Values estimated by a neural network for real and hypothetical materials (not simulated directly):

We ran ML-r2SCAN+rVV10 on OP2 in P21/c, No. 14 and found that its specific heat at constant volume at 298 K is 0.734 J/g·K.
When Cu4Ba4GeC7O24 in Cc, No. 9 is calculated with ML-r2SCAN shifted to the HSE06 gap, the direct absorption onset at α = 10 μm⁻¹ is 4.46 eV.
We ran ML-r2SCAN+rVV10 shifted to the HSE06 gap on ScK2P2S7 in P-1, No. 2 and found that its absorption coefficient at 589 nm from direct transitions is 0.0 per μm.
When LiTa4N7 in Pnma is calculated with ML-HSE06, the reflectance in the transparent region below the gap is 0.259.
When the thallium nickel fluoride Tl2NiF5 in I4mm, No. 107 is calculated with ML-r2SCAN+U+rVV10 shifted to the HSE06 gap, the static electronic birefringence is 0.198.
When GaAuSiP3 in Cm, No. 8 is calculated with ML-r²SCAN, the vibrational free energy at 200 K is 27.2 meV per atom.
We ran ML-r²SCAN on Sn5TeSe4 in C2/m and found that its elastic stiffness C66 is 34.1 GPa.
We ran ML-r²SCAN on the barium strontium cadmium silicide BaSrCd2Si2 in P-3m1, No. 164 and found that its plasma frequency along the direction where it is lowest is 0.82 eV.
We ran ML-r²SCAN on ScO2 (scandium dioxide) in C2/m, No. 12 (at 300 K) and found that its thermal diffusivity due to phonons is 8.8 mm²/s.
We ran ML-r²SCAN on the praseodymium hydride Pr5H3 in P4/ncc, No. 130 and found that its plasma frequency along the direction where it is lowest is 1.99 eV.
When Mg5Ag4SbAu2 in P1, No. 1 is calculated with ML-r²SCAN, the DOS at the Fermi level is 0.255 per eV per atom.
When Hg3Se2F2 in I213 is calculated with ML-r2SCAN+rVV10 and r2SCAN, the (e31,f²/ε)_max is 2.29 GPa.